Estimates, from a fitted model

Columns: ML-estimated volume per atom [Å³ per atom]; ML-estimated thermal conductivity [W/(cm K)]
TbB2Ni | 12.00 0.220
GeZnAg2Se4 | 24.4 0.0059
CoH10C4N2Cl2 | 10.26 0.0226
B3AgCu4O9 [Ama2] | 10.64 0.0315
Cs5Sr3Pb18 | 37.6 0.071
NaCa2Ga5Sn8O24 | 11.75 0.0330
Ho0.15Gd0.85H7C2SO8 | 9.99 0.0153
CsAuMo2O8 | 17.02 0.0170
Ba11Si4SO18 | 17.65 0.0139
CsNa2Cl3 | 27.9 0.0130
CsTaS2O9 | 15.82 0.0214
Cu19H14F6Cl2 | 10.65 0.0171
ClReO5 | 16.65 0.0208
CeAl3Ca2O8 | 13.48 0.0293
K3TeSe3ClO | 30.3 0.0054
Li2Te2As | 24.8 0.0106
KTi4AlH2O11 | 11.32 0.0218
LuAlPd2 | 17.21 0.336
TbB2O4F | 10.15 0.0361
Lu2Mo2C3 | 13.90 0.197
KLaCuO3 | 15.23 0.0273
Cd3MnTa2O9 | 12.37 0.0200
ZnGa2S0.4Se3.6 | 23.6 0.0300
Er3SiSe2N3 [R-3] | 17.73 0.0349